A fitted model's guesses for real and hypothetical materials (not first-principles results)

Calculations on the (11-20) surface of Be3Y13N15 (R3m) with ML-r2SCAN meta-GGA yield a surface energy of 1.61 J/m2. With ML-r2SCAN meta-GGA, we obtain for the (010) surface of V3GeP (Cmcm) a surface energy of 1.93 J/m2. Calculations on a (110) slab of Cu2Al2TeS3 (Ama2, #40) with ML-r²SCAN+rVV10 yield a surface energy of 0.57 J/m2. With ML-r2SCAN meta-GGA, we obtain for the (010) surface of Y4Si3S12 (P21/c) a surface energy of 0.53 J/m2. Calculations on a (201) slab of TaNbN3 (Pmmn, #59) with ML-DFT-LDA yield a surface energy of 1.97 J/m2. With ML-r²SCAN+rVV10, we obtain for the (001) surface of C4H7NO4 (P21) a surface energy of 0.26 J/m2. With ML-r2SCAN meta-GGA, we obtain for a (110) slab of LaScMg6 (P4/mmm, #123) a surface energy of 0.93 J/m2. With ML-r2SCAN meta-GGA, we obtain for a (100) slab of Ba4SnBi (I41/amd, #141) a surface energy of 0.39 J/m2. With ML-r2SCAN meta-GGA, we obtain for the (10-10) surface of Hf2Rh3In (P-3m1) a surface energy of 1.78 J/m2. Calculations on a (001) slab of Sn2AuIn (P4/mmm, #123) with ML-r2SCAN meta-GGA yield a surface energy of 0.41 J/m2. Calculations on a (10-11) slab of Ba6Mn2ScO9 (P-31m, #162) with ML-r2SCAN meta-GGA yield a surface energy of 0.65 J/m2. Calculations on a (011) slab of Rb2ZnVTe4 (Fddd, #70) with ML-r²SCAN+rVV10 yield a surface energy of 0.21 J/m2. With ML-r2SCAN meta-GGA, we obtain for a (311) slab of MgTaIr2 (Fm-3m, #225) a surface energy of 1.93 J/m2. With ML-r²SCAN+D4, we obtain for a (201) slab of Y16SiGe7F16 (P41212, #92) a surface energy of 0.90 J/m2. Calculations on a (100) slab of CsScZr3O8 (Cm, #8) with ML-r2SCAN meta-GGA yield a surface energy of 0.51 J/m2. With ML-r2SCAN meta-GGA, we obtain for the (100) surface of Cu2V2O7 (P-1) a surface energy of 0.54 J/m2. Calculations on a (110) slab of NdCuGa3 (I4mm, #107) with ML-r2SCAN meta-GGA yield a surface energy of 1.24 J/m2. Calculations on a (0001) slab of Li2MgMnF6 (R3, #146) with ML-r²SCAN+U yield a surface energy of 0.66 J/m2. With ML-r2SCAN meta-GGA, we obtain for a (101) slab of Zr6BMo2N5 (C2/m, #12) a surface energy of 1.81 J/m2. Calculations on the (0001) surface of TlBiSeS (R3m) with ML-r²SCAN+rVV10 yield a surface energy of 0.28 J/m2. Calculations on a (321) slab of IrCo7 (Im-3m, #229) with ML-r2SCAN meta-GGA yield a surface energy of 2.60 J/m2. Calculations on the (011) surface of NiSeO4 (Pnma) with ML-r²SCAN+U yield a surface energy of 0.60 J/m2. Calculations on a (0001) slab of Pd2Te3 (R-3m, #166) with ML-r2SCAN meta-GGA yield a surface energy of 0.22 J/m2. Calculations on a (310) slab of Be2SnN2 (Cmc21, #36) with ML-r2SCAN meta-GGA yield a surface energy of 1.13 J/m2. Calculations on the (10-11) surface of HfWC2 (P63/mmc) with ML-r2SCAN meta-GGA yield a surface energy of 3.04 J/m2. With ML-r2SCAN meta-GGA, we obtain for the (210) surface of Zr2Pt9Sn (Pm) a surface energy of 1.80 J/m2. With ML-r²SCAN+rVV10, we obtain for a (001) slab of Rb3LuSb2 (C222, #21) a surface energy of 0.29 J/m2. With ML-r2SCAN meta-GGA, we obtain for the (01-11) surface of WNiCu2 (P-3) a surface energy of 2.27 J/m2. Calculations on the (210) surface of Bi2OBr4 (P-1) with ML-r²SCAN+rVV10 yield a surface energy of 0.21 J/m2. Calculations on a (101) slab of FeNiGe (Pnma, #62) with ML-r2SCAN meta-GGA yield a surface energy of 1.52 J/m2. With ML-r2SCAN meta-GGA, we obtain for a (101) slab of Ag4S3 (P21212, #18) a surface energy of 0.31 J/m2. With ML-DFT (PBEsol), we obtain for a (001) slab of Sr2Bi5O9 (P4/mmm, #123) a surface energy of 0.22 J/m2.